ML estimates for possibly hypothetical materials (not simulated directly):

Task: estimate the ML-r²SCAN result for Bi3As2Te (space group Pca21).
Answer: predicted bandgap energy 0.00 eV

Q: What does ML-r²SCAN give for monoclinic Sc4Ru5Sb (space group C2/m)?
A: The predicted bandgap energy is 0.00 eV.